* La₂Sb₅Zn₁₂ [R3̄m]: ML-r2SCAN absorption of a small sphere in water (700 to 1350 nm) 3.67 μm²/μm³
* Nb₃PdRh₂ [R3]: ML-r2SCAN absorption of a small sphere in water (700 to 1350 nm) 3.34 μm²/μm³
* Ca₂CuGe₅₇In₂ [Pnma]: ML-r2SCAN absorption of a small sphere in water (700 to 1350 nm) 2.85 μm²/μm³
* GaGe₃Ir₆SiY₂ [P4̄m2]: ML-r2SCAN absorption of a small sphere in water (700 to 1350 nm) 5.61 μm²/μm³
* Ge₁₀NbPt₆Ru₆Y₅ [Immm]: ML-r2SCAN absorption of a small sphere in water (700 to 1350 nm) 5.05 μm²/μm³
* CuSn₂Yb [Cmcm]: ML-r2SCAN absorption of a small sphere in water (700 to 1350 nm) 5.28 μm²/μm³
* Li₅Se₄Sr [Immm]: ML-r2SCAN absorption of a small sphere in water (700 to 1350 nm) 12.5 μm²/μm³
* Ga₃MnP₄ [Cm]: ML-r2SCAN absorption of a small sphere in water (700 to 1350 nm) 6.25 μm²/μm³
* Hf3AsS2 [Immm]: ML-r2SCAN absorption of a small sphere in water (700 to 1350 nm) 5.13 μm²/μm³
* MnO₁₂P₃V₂ [C2/c]: ML-r2SCAN+U absorption of a small sphere in water (700 to 1350 nm) 2.69 μm²/μm³
* IrMgSiZn [P3̄m1]: ML-r2SCAN absorption of a small sphere in water (700 to 1350 nm) 6.60 μm²/μm³
* AlBaCuIn₂ [P3m1]: ML-r2SCAN absorption of a small sphere in water (700 to 1350 nm) 6.43 μm²/μm³
* Sc3RhGe2PtSn2 [Amm2]: ML-r2SCAN absorption of a small sphere in water (700 to 1350 nm) 4.41 μm²/μm³
* AuCu₃Ga₄Y₂ [P4̄m2]: ML-r2SCAN absorption of a small sphere in water (700 to 1350 nm) 4.69 μm²/μm³
* MoMn2Ir [I-4m2]: ML-r2SCAN absorption of a small sphere in water (700 to 1350 nm) 3.17 μm²/μm³
* Cu₁₂Mo₃NbZn₈ [P4/nmm]: ML-r2SCAN absorption of a small sphere in water (700 to 1350 nm) 3.85 μm²/μm³
* Co₃IrMg₂Mn₃Pt [Immm]: ML-r2SCAN absorption of a small sphere in water (700 to 1350 nm) 4.78 μm²/μm³
* Mg₄PdPtSr₂Zn₂ [C2/m]: ML-r2SCAN absorption of a small sphere in water (700 to 1350 nm) 3.99 μm²/μm³
* BaGaAu3 [Cmcm]: ML-r2SCAN absorption of a small sphere in water (700 to 1350 nm) 5.23 μm²/μm³
* Al₈Pt₁₀Se₃Sr [P1]: ML-r2SCAN absorption of a small sphere in water (700 to 1350 nm) 5.27 μm²/μm³
* Cu₆WZr [Fm3̄m]: ML-r2SCAN absorption of a small sphere in water (700 to 1350 nm) 4.68 μm²/μm³
* AuGa₄Pd₃Y₂ [P4̄m2]: ML-r2SCAN absorption of a small sphere in water (700 to 1350 nm) 4.17 μm²/μm³
* Ba₂CaGe₃Pd₄ [P4̄m2]: ML-r2SCAN absorption of a small sphere in water (700 to 1350 nm) 7.87 μm²/μm³
* IrPdPt [P3̄m1]: ML-r2SCAN absorption of a small sphere in water (700 to 1350 nm) 1.60 μm²/μm³
* Al₃ClZn₄ [Pmmm]: ML-r2SCAN absorption of a small sphere in water (700 to 1350 nm) 2.76 μm²/μm³
* B₄PdV [P6/mmm]: ML-r2SCAN absorption of a small sphere in water (700 to 1350 nm) 4.95 μm²/μm³
* Hf6Mg2N [Fm-3m]: ML-r2SCAN absorption of a small sphere in water (700 to 1350 nm) 5.48 μm²/μm³
* Ag₂Nd₂Y [Cmmm]: ML-r2SCAN absorption of a small sphere in water (700 to 1350 nm) 5.47 μm²/μm³
* As₂AuCCa₄ [Amm2]: ML-r2SCAN absorption of a small sphere in water (700 to 1350 nm) 6.35 μm²/μm³
* Mg2Ir4AlSn3 [P-4m2]: ML-r2SCAN absorption of a small sphere in water (700 to 1350 nm) 5.54 μm²/μm³
* RhSb₂Sc₆ [P6̄2m]: ML-r2SCAN absorption of a small sphere in water (700 to 1350 nm) 6.87 μm²/μm³
* YZrCu2 [Fm-3m]: ML-r2SCAN absorption of a small sphere in water (700 to 1350 nm) 7.09 μm²/μm³